Estimates for ideal, clean interfaces

cubic LaTe (100) on a tetragonal Nb5Si3 (110) substrate by surrogate r2SCAN+rVV10 => work of separation 1.96 J/m²